At the ML-hybrid DFT (HSE06) level, strontium silicon oxynitride glass (Si/(Sr+Si) = 0.32, N/(N+O) = 0.28) (remark: a learned potential made the glass) shows an estimated gap with tail states of 3.03 eV.

At the ML-DFT (r2SCAN) level, the (110) surface of BeAlRhSe4 (space group Imma) shows an ionization energy of 5.62 eV.

According to ML-r2SCAN+rVV10 with HSE06 band edges, 1L-WS2 on a PdBi2 electrode (remark: this method failed a lab check) has an electron barrier of 0.34 eV.

According to ML-DFT (r2SCAN), Sr6N3IF2 (space group #164) has a hole mass of 13.0 m_e.